# Neural-network predictions (not simulated directly)

ML-r²SCAN gives tetragonal Co12Fe3Ta in #123 a J_s of 1.795 T.
ML-r2SCAN+U+rVV10 gives triclinic Re4Co2Al2TiMgO22 in #2 a J_s of 0.027 T.
ML-r²SCAN gives trigonal Ni2TaSr3 in #143 a J_s of 0.020 T.
ML-r2SCAN+rVV10 predicts that monoclinic Cr2Rb6Te7 in #5 has a J_s of 0.081 T.